crystal & space group & functional & E_vac − E_F [eV] \\
\hline
AsIn2Ni22P6(0001) slab & P-3m1 & ML-r2SCAN+rVV10 & 4.87 \\
As4MgPd(20-1) slab & C2/m & ML-DFT-r2SCAN & 4.54 \\